To the reader: each result here is what a machine-learned model estimates the named functional would give, not a calculation or measurement. Some random noise has been added.

The ML-estimated HSE06 prediction for the association energy (energy released on pairing, with all species neutral) of the first-neighbour pair formed by the Hf_Sn substitutional defect and an interstitial O atom in SnO2 (P42/mnm) is about 0.2 eV.
The complex binding energy (sum of the two neutral formation energies minus that of the neutral pair) obtained with ML-estimated HSE06 for substitutional Ti on the Ga site immediately neighbouring the H interstitial in GaSb is 1.38 eV.
The ML-estimated HSE06 number for the defect-pair binding energy of F at a site normally held by O paired with Ag substituting for Zr at nearest-neighbour distance in ZrSiO4 (remark: all defects neutral) is 5.5 eV.
Estimated pairwise binding energy for an extra Pd atom between lattice sites adjacent to the Ag_i defect in α-Al2O3 (remark: all defects neutral) (ML-estimated HSE06): about 1.6 eV.
We consider W at an interstitial site in the first coordination shell of an interstitial Ta atom in Y2O3 (Ia-3) (remark: all defects neutral), for which the ML-estimated HSE06 pair binding energy is 1.2 eV.
The ML-estimated HSE06 data give the binding energy for one As atom in place of a host O atom in the first coordination shell of the W-on-Ge substitution in GeO2 (P42/mnm) (remark: all defects neutral) as 0.0 eV.
Using ML-estimated HSE06, we find that the pair binding strength (energy by which the neutral pair lies below its separate neutral constituents) for Cd occupying one Ge site as a nearest neighbour of an extra vanadium atom between lattice sites in quartz-type GeO2 is about 8.30 eV.
ML-estimated HSE06 puts the complex binding energy (sum of the two neutral formation energies minus that of the neutral pair) for a pair of adjacent defects in HfZrO4 comprising La occupying one Hf site and the Au_i defect at 1.6 eV.
In the ML-estimated HSE06 description of the O_i defect next to Nb on the Be sublattice in BeO (P63mc), the defect-pair binding energy (all species neutral, positive for attraction) is 5.74 eV.
According to ML-estimated HSE06, the binding energy (neutral pair relative to its separate neutral parts, positive if bound) for the first-neighbour pair formed by the Hf_i defect and the V_W defect in WSe2 (P63/mmc) equals about 5.8 eV.
For vanadium at an interstitial site and Mo at a site normally held by Zr side by side in ZrSiO4 (I41/amd), the pair binding energy (neutral charge states, negative if unbound) expected from ML-estimated HSE06 is about 5.5 eV.
We consider a defect pair in rutile SnO2 with Ni substituting for Sn next to the H interstitial, for which the ML-estimated HSE06 association energy (energy released on pairing, with all species neutral) is 2.5 eV.
For reference, the ML-estimated HSE06 neutral binding energy (referenced to the two isolated neutral defects, positive if pairing is favoured) for Fe substituting for In paired with Si on the Zn sublattice at nearest-neighbour distance in crystalline InGaZnO4, with Ga and Zn ordered in rows is 0.71 eV.
Method: ML-estimated HSE06; property: binding energy (neutral pair relative to its separate neutral parts, positive if bound); structure: HfO2 (Pca21) containing Na substituting for Hf and an extra Hf atom between lattice sites as nearest neighbours; value: about 8.4 eV.
For the nearest-neighbour pair of one Hf atom in place of a host Ca atom and substitutional P on the F site in CaF2, we find the ML-estimated HSE06 neutral binding energy (referenced to the two isolated neutral defects, positive if pairing is favoured) to be about 3.9 eV.
Entry for one vanadium atom in place of a host Si atom immediately neighbouring Au at a site normally held by Si in ZrSiO4: ML-estimated HSE06 neutral complex binding energy = 4.65 eV.
